{"compound": "YBiSe3", "space_group": "P21/m", "system": "F on Se's site, in the growth that favours it most", "method": "ML-r2SCAN+rVV10 with HSE06 band edges", "remark": "further charges may be stable", "formation energy with Fermi level in mid gap [eV]": 0.93}
{"compound": "RbOH·H₂O", "space_group": "Cmc2₁, No. 36", "system": "Cl at the O position (ClO), growth conditions giving the lowest defect formation energy", "method": "ML-r2SCAN with HSE06 band edges", "remark": "further charges may be stable", "formation energy with Fermi level in mid gap [eV]": 1.19}
{"compound": "Al₆CdMg₂O₁₂", "space_group": "P1̄, No. 2", "system": "Li at the Cd position (LiCd), growth conditions giving the lowest defect formation energy", "method": "ML-r2SCAN with HSE06 band edges", "remark": "further charges may be stable", "formation energy with Fermi level in mid gap [eV]": -0.17}
{"compound": "O₆SnTi₂", "space_group": "P3̄1m, No. 162", "system": "Co at the Sn position (CoSn)", "method": "an ML model of the study of a defect (r2SCAN, against HSE06's band edges)", "remark": "further charges may be stable", "defect's formation energy in mid-gap, under the growth that favours it [eV]": 1.52}
{"compound": "Sn3Ir2Te3", "space_group": "R-3", "system": "Te vacancy, in the growth that favours it most", "method": "ML-r2SCAN with HSE06 band edges", "remark": "further charges may be stable", "formation energy with Fermi level in mid gap [eV]": 2.73}
{"compound": "CoAl2S4", "space_group": "Fd-3m", "system": "Co on S's site, in the growth that favours it most", "method": "ML-r2SCAN with HSE06 band edges", "remark": "further charges may be stable", "formation energy with Fermi level in mid gap [eV]": 2.82}
{"compound": "GaN₃Sr₃", "space_group": "P4/mmm, No. 123", "system": "vacancy on the Sr sublattice (VSr), growth conditions giving the lowest defect formation energy", "method": "ML-r2SCAN with HSE06 band edges", "remark": "further charges may be stable", "formation energy with Fermi level in mid gap [eV]": 3.54}
{"compound": "Cu₂MgS₈Sr₄Zn", "space_group": "I4̄2m, No. 121", "system": "Zn antisite on the Cu site (ZnCu), growth conditions giving the lowest defect formation energy", "method": "ML-r2SCAN with HSE06 band edges", "remark": "further charges may be stable", "formation energy with Fermi level in mid gap [eV]": 0.04}